Calculated results with some random noise added

formula  system  theory  remark  [0 0 1] migration barrier [eV]
polar orthorhombic hafnium(IV) oxide  vanadium hopping between interstitial positions, charge state +2, unpaired electrons: 3  approximate DFT-HSE06  r2SCAN's barrier changed by +0.32 eV from the smaller supercell to the larger, so it may not be converged in the cell's size  2.5